ML-r2SCAN+rVV10 with HSE06 band edges gives the Ta(110)/Si-ended X1 oxyorthosilicate-type La₂SiO₅(010) interface an n-type Schottky barrier height of 1.71 eV.
ML-r2SCAN+rVV10 with HSE06 band edges gives the Mo(110)/Pb-ended tetragonal perovskite-type PbTiO₃(100) interface an n-type Schottky barrier height of 0.69 eV.
ML-r2SCAN+rVV10 with HSE06 band edges predicts that the Ga(010)/rutile-type SnO₂(100) interface has an n-type Schottky barrier height of -0.55 eV.
ML-r2SCAN+rVV10 with HSE06 band edges predicts that the CuPd(110)/SiC(101̄0) (4H type) interface has an n-type Schottky barrier height of 1.86 eV.
ML-r2SCAN+rVV10 with HSE06 band edges gives the Tl(0001)/HfO₂(001) (tetragonal zirconia type) interface an n-type Schottky barrier height of 1.26 eV.
ML-r2SCAN+rVV10 with HSE06 band edges gives Ce(001) on HfO2(001) (tetragonal zirconia structure) an n-type Schottky barrier height of 1.35 eV.
ML-r2SCAN+rVV10 with HSE06 band edges gives the V(110)/Li-ended γ-LiAlO2-type LiAlO₂(101) interface an n-type Schottky barrier height of 1.56 eV.
ML-r2SCAN+rVV10 with HSE06 band edges gives the Ru(0001)/rutile-type MgF₂(101) interface an n-type Schottky barrier height of 3.40 eV.